Estimates from a network trained on simulations for materials that may not exist

Calculations on Ge56Se34Pb10 glass with ML-r²SCAN (remark: a learned potential made the glass) yield a static relative permittivity ε_r of 26.

Calculations on Zr0.48Al0.43Hf0.09O0.714N0.714 glass with ML-r²SCAN (remark: a learned potential made the glass) yield a static relative permittivity ε_r of 21.